Estimates, from a fitted model

compound | ML-estimated atomic volume [Å^3]
cubic Mo1 O7 V2 [No. 205] | 13.80
K0.99Na0.01AlSiO4 | 14.38
Pt2 Sr5 | 36.0
O12 P3 S2 Tl1 | 14.27
Ba2 C2 F3 O6 Yb1 | 13.68
Al1 O6 Rb1 S2 | 14.54
KCeH2Se1.2S0.8O9 | 13.75
monoclinic SbH5C2O3 [No. 14] | 10.79